ML estimates for known or invented materials (not first-principles results)

## Pt(001) deposited on MgAl2O4(001)
ML-r²SCAN+rVV10 with HSE06 band edges results
ΦBn: 3.98 eV

## strontium platinum copper germanide (Sr2Pt2CuGe3) (No. 38)
ML-r2SCAN meta-GGA results
unscreened plasma frequency: 4.11 eV